tetragonal Ga2O6Ra3 (No. 139) / ML-r2SCAN meta-GGA / valence-band hole effective mass within the ab plane: 1.07 m_0